ML-RPBE predicts that Ge8MoTi7 (112) (Fm-3m, No. 225) has a RPBE Ead(CO) of -1.70 eV.

ML-r2SCAN+rVV10 predicts that Ba4TbAsS3Cl2 (P21/c) has a bulk modulus B0 of 41.5 GPa.

ML-r²SCAN predicts that CsSeF5 (Pnma) has an electronic dielectric constant of 2.16.

ML-r2SCAN+rVV10 predicts that In8Po9Sb4Te3 (01-1) (P-1, No. 2) has an E_surf of 0.36 J/m².